Surrogate-model predictions

Compound  Theory  Remark  Work of separation [J/m²]
cubic RuAl(111)/hexagonal Nb$_{4}$AlC$_{3}$(0001) stack  surrogate r²SCAN+rVV10  -  5.2
Pnma NiSi(001) on Fm-3m KCl(100)  surrogate r²SCAN+rVV10  this method failed a lab check: work of separation  0.4
La(111) in contact with Si-terminated W5Si3-structured Mo$_{5}$Si$_{3}$(110)  surrogate r²SCAN+rVV10  this method has passed no lab check, and failed one on pairs that react  2.7
rhombohedral Ba$_{3}$Nb$_{2}$O$_{8}$(0001)/cubic CaF$_{2}$(111) stack  surrogate r²SCAN+rVV10  -  0.3
cubic PdAs$_{2}$(100)/tetragonal BPO$_{4}$(100) stack  surrogate r²SCAN+rVV10  this method failed a lab check: work of separation  0.3
orthorhombic TiSi(110)/cubic NdZn(100) stack  surrogate r²SCAN+rVV10  -  2.6
cubic Al(100)/orthorhombic PtGe$_{2}$(110) stack  surrogate r²SCAN+rVV10  -  1.6
cubic Fe$_{3}$Al(111)/cubic LuIr$_{2}$(111) stack  surrogate r²SCAN+rVV10  -  4.3
Ir(111) in contact with VSi-terminated A15-structured V$_{3}$Si(001)  surrogate r²SCAN+rVV10  this method has passed no lab check, and failed one on pairs that react  5.8
cubic Ir(111)/hexagonal LiPd(10$\bar{1}$0) stack  surrogate r²SCAN+rVV10  -  3.8
orthorhombic Ti$_{9}$Se$_{2}$(010)/orthorhombic InI(111) stack  surrogate r²SCAN+rVV10  this method failed a lab check: work of separation  1.2
cubic VRh$_{3}$(100)/tetragonal TaRu(101) stack  surrogate r²SCAN+rVV10  -  5.1
tetragonal Nb$_{5}$Se$_{4}$(100)/rhombohedral Sr$_{2}$NBr(0001) stack  surrogate r²SCAN+rVV10  this method failed a lab check: work of separation  0.6
cubic Rh(111)/monoclinic LaVO$_{4}$(010) stack  surrogate r²SCAN+rVV10  this method failed a lab check: work of separation  0.9
hexagonal MoN(10$\bar{1}$0)/tetragonal Ta$_{2}$B(001) stack  surrogate r²SCAN+rVV10  -  5
cubic Co(110)/tetragonal AgInS$_{2}$(110) stack  surrogate r²SCAN+rVV10  this method failed a lab check: work of separation  2
rhombohedral InSe(0001)/cubic Si(110) stack  surrogate r²SCAN+rVV10  -  0.6
Al(111) in contact with C40-structured NbSi$_{2}$(0001)  surrogate r²SCAN+rVV10  this method has passed no lab check, and failed one on pairs that react  2.7
trigonal Co$_{2}$AlSi$_{2}$(11$\bar{2}$0)/cubic CsHgF$_{3}$(100) stack  surrogate r²SCAN+rVV10  this method failed a lab check: work of separation  2.8
trigonal CaO$_{2}$H$_{2}$(0001)/rhombohedral RbTmO$_{2}$(0001) stack  surrogate r²SCAN+rVV10  -  0.3
Pm-3m ZrIr3(111) on P63/mmc Zn(0001)  surrogate r²SCAN+rVV10  -  3.1
tetragonal Nb$_{3}$Si(110)/hexagonal Ti$_{5}$Si$_{3}$(10$\bar{1}$0) stack  surrogate r²SCAN+rVV10  -  4.7
rhombohedral Mo$_{3}$Te$_{4}$(01$\bar{1}$2)/cubic Li$_{2}$S(111) stack  surrogate r²SCAN+rVV10  this method failed a lab check: work of separation  0.3
cubic YAg(111)/cubic Mg$_{2}$Si(110) stack  surrogate r²SCAN+rVV10  this method failed a lab check: work of separation  1.9
Tl(0001) in contact with zircon-structured ZrSiO$_{4}$(101)  surrogate r²SCAN+rVV10  this method failed a lab check: a work of adhesion's change between two substrates  0.8
Im-3m W(110) on P-62m CaAgP(10-10)  surrogate r²SCAN+rVV10  this method failed a lab check: work of separation  3.3
TiN(001) in contact with Co2Si-structured Ni$_{2}$Si(100)  surrogate r²SCAN+rVV10  this method has passed no lab check, and failed one on pairs that react  2.1
cubic V$_{3}$Sn(100)/cubic YbPd(110) stack  surrogate r²SCAN+rVV10  -  2.6
orthorhombic BiCuS$_{2}$(001)/orthorhombic BaNb$_{2}$O$_{6}$(001) stack  surrogate r²SCAN+rVV10  -  1
tetragonal CoPt(101)/cubic TbHg(111) stack  surrogate r²SCAN+rVV10  -  3.4
rhombohedral Bi$_{4}$Se$_{3}$(0001)/orthorhombic ZrGe(010) stack  surrogate r²SCAN+rVV10  -  1.4
tetragonal TaO$_{2}$(100)/monoclinic MoO$_{2}$(10$\bar{1}$) stack  surrogate r²SCAN+rVV10  -  4